Neural-network predictions for possibly hypothetical materials:

[ML-r2SCAN with HSE06 band edges] SrBiF₅ (space group C2/c), Bi_Sr defect, in the growth limit that most favours this defect (remark: further charges may be stable): defect formation energy E^f for a mid-gap Fermi level = -0.3 eV
[ML-DFT-r2SCAN] CsLiGd₂S₄ (space group Cmcm), evaluated at temperature T = 300 K: kL (no isotope scattering) = 2.9 W/mK
[ML-r2SCAN+D4] V8S9 (space group C2/m): ΔHf = -1.3 eV atom⁻¹
[ML-r2SCAN+rVV10 with HSE06 band edges] orthorhombic V₂B₃(010)/tetragonal Ba₂SnO₄(001) (remark: this method failed a lab check): electron barrier height = 0.2 eV
[ML-DFT-r2SCAN] Ac2Al9 (space group Cmcm): shear modulus μ = 36 GPa
[ML-DFT-r2SCAN] La₂MgTiO₆ (space group P2₁/c): static dielectric constant ε0 = 31
[ML-DFT-r2SCAN] crystalline Pt3Hf on amorphous Al2O3 with 7 O/nm² between them (remark: a learned potential made the glass; this method failed a lab check): effective metal work function = 5.7 eV
[an ML model of a dielectric-dependent hybrid + SOC] LaAl₀.₇₅Sc₀.₂₅O₃/PbTi₀.₇₅Ge₀.₂₅O₃ interface grown on SrTiO₃(001) (remark: this method failed a lab check): valence band offset Ev(LaAl₀.₇₅Sc₀.₂₅O₃) − Ev(PbTi₀.₇₅Ge₀.₂₅O₃) = -1.2 eV
[ML-DFT-r2SCAN] Ti₅VMn₆ (space group Immm): predicted band gap Eg = 0.0 eV
[ML-DFT-r2SCAN] Gd₅Y₃O₁₂(1 1 0) (space group C2): surface energy per unit area = 1.3 J/m2
[ML-DFT-r2SCAN] CuAl5S8 (space group P-4): shear modulus μ = 32 GPa
[ML-r2SCAN+rVV10 with HSE06 band edges] TiSi₂(010) [Cmcm]/cubic ZnRh₂O₄(110) (remark: this method failed a lab check): electron barrier height = 1.3 eV
[ML-DFT-HSE06] C₆H₈N₂OS(0 1 0) (space group P2₁/c), from the bulk band edges: IP = 5.9 eV
[ML-r2SCAN+rVV10] P63/mmc Ti(0001) on Fm-3m Rb2S(111) (remark: this method failed a lab check): separation work = 0.7 J/m2
[an ML model of a learned potential] Mg–Si–Ta–O–N glass (18.4 at.% Mg, 11.6 at.% Si, 10 at.% Ta, 47.5 at.% O and 12.6 at.% N): dens. = 4.6 g/cc
[ML-DFT-r2SCAN] YZn₁₂ deposited on BAs(001): interfacial energy γ = 0.7 J/m2
[ML-DFT-r2SCAN] Ca₄P₆N₁₂Se (space group I4̄3m): static dielectric constant ε0 = 11
[ML-r2SCAN+rVV10 with HSE06 band edges] ThNBr (space group P4/nmm), Nb on Th's site, in the growth that favours it most (remark: further charges may be stable): defect formation energy E^f for a mid-gap Fermi level = 1.6 eV
[ML-DFT-r2SCAN] LaBi₃TeO₈ (space group Cm), V_O⁰ defect, O-rich conditions: defect formation enthalpy ΔHf = 2.5 eV
[ML-r2SCAN+rVV10 with HSE06 band edges] cubic AlSb(110)/monoclinic Ba₂TiO₄(101̄) junction: valence band offset Ev(AlSb) − Ev(Ba₂TiO₄) = 3.4 eV
[ML-DFT-r2SCAN] Sr2RhAl3 (space group P63/mmc): unscreened plasma frequency = 3.5 eV
[ML-DFT-r2SCAN] Sc₄Ni₂Zn₅ (space group P2/m): bulk modulus B0 = 85 GPa
[ML-DFT-r2SCAN] Ba₂Te₃ (space group I4₁md), evaluated at temperature T = 300 K: kL (no isotope scattering) = 0.5 W/mK
[ML-r2SCAN+U] KRbLa₄Te₃O₄ (space group C2), pair of K_La and La_K antisite defects, charge: 0: swap energy ΔE_swap for two nearby atoms = 1.1 eV